{"compound": "Ta3Au on an AlN (0001) substrate", "method": "ML-r²SCAN with HSE06 band edges", "remark": "this method failed a lab check", "n-type SBH [eV]": 2.5}
{"compound": "Li2Pt(IO3)6", "space_group": "No. 143", "system": "substitutional Pr impurity at the Li site (PrLi)", "method": "ML-HSE06", "remark": "further charges may be stable; 4f levels left out", "donor level (+1/0) above E_v [eV]": 2.3}